Values estimated by a neural network for possibly hypothetical materials (not first-principles results):

Crystal  Theory  Remark  Static dielectric constant
a-Ta2O5–WO3 (52.7 mol% Ta2O5, 47.3 mol% WO3)  ML-DFT (r2SCAN)  a learned potential made the glass  16.6
a-SiO2–B2O3–CaO–P2O5 (41 mol% SiO2, 19.3 mol% B2O3, 34.8 mol% CaO, 5 mol% P2O5)  ML-DFT (r2SCAN)  a learned potential made the glass  6.38
a-Al2O3–B2O3–SiO2 (38.9 mol% Al2O3, 19.8 mol% B2O3, 41.3 mol% SiO2)  ML-DFT (r2SCAN)  a learned potential made the glass  5.59
a-La2O3–SiO2–Al2O3 (40.3 mol% La2O3, 50.7 mol% SiO2, 9 mol% Al2O3)  ML-DFT (r2SCAN)  a learned potential made the glass  15.7
amorphous Si56P23B14Al7 oxide  ML-DFT (r2SCAN)  a learned potential made the glass  4.01
amorphous La74Nb26 oxide  ML-DFT (r2SCAN)  a learned potential made the glass  24.8
amorphous Si86P7Au7 oxide  ML-DFT (r2SCAN)  a learned potential made the glass  4.09
a-SnO2–In2O3–Al2O3–MgO (54.8 mol% SnO2, 14 mol% In2O3, 13.4 mol% Al2O3, 17.8 mol% MgO)  ML-DFT (r2SCAN)  a learned potential made the glass  13.4
a-Ge28Se23S49 (at.%)  ML-DFT (r2SCAN)  a learned potential made the glass  6.08
a-Lu2O3–SiO2 (80.2 mol% Lu2O3, 19.8 mol% SiO2)  ML-DFT (r2SCAN)  a learned potential made the glass  14.2
a-In2O3–PbO–GeO2 (69.5 mol% In2O3, 18.6 mol% PbO, 11.9 mol% GeO2)  ML-DFT (r2SCAN)  a learned potential made the glass  16.6
a-La2O3–ZnO (83.5 mol% La2O3, 16.5 mol% ZnO)  ML-DFT (r2SCAN)  a learned potential made the glass  26.2
a-BaO–La2O3–GeO2 (69 mol% BaO, 14.9 mol% La2O3, 16.1 mol% GeO2)  ML-DFT (r2SCAN)  a learned potential made the glass  17.9
a-Si55S45 (at.%)  ML-DFT (r2SCAN)  a learned potential made the glass  7.47
a-S25Se25Ta50  ML-DFT (r2SCAN)  a learned potential made the glass  17.9
Al<sub>0.71</sub>Bi<sub>0.18</sub>Pb<sub>0.11</sub>O<sub>1.18</sub>N<sub>0.176</sub> glass  ML-DFT (r2SCAN)  a learned potential made the glass  13.2
a-Ga15Ge14Te50S21 (at.%)  ML-DFT (r2SCAN)  a learned potential made the glass  21.1
amorphous Sb33S41Se26  ML-DFT (r2SCAN)  a learned potential made the glass  21.1
a-Zn17As43Se40 (at.%)  ML-DFT (r2SCAN)  a learned potential made the glass  13.4
a-Hf0.71B0.29O1.17N0.46  ML-DFT (r2SCAN)  a learned potential made the glass  17.4
a-Zr0.65Hf0.35ON0.67  ML-DFT (r2SCAN)  a learned potential made the glass  27.3
a-ZnO–B2O3–CaO–Al2O3 (83.1 mol% ZnO, 9.6 mol% B2O3, 4.5 mol% CaO, 2.8 mol% Al2O3)  ML-DFT (r2SCAN)  a learned potential made the glass  10.8
a-Ta0.63La0.29Hf0.08O1.95N0.15  ML-DFT (r2SCAN)  a learned potential made the glass  21.0
amorphous Mg38Co35Te27 oxide  ML-DFT (r2SCAN)  a learned potential made the glass  13.0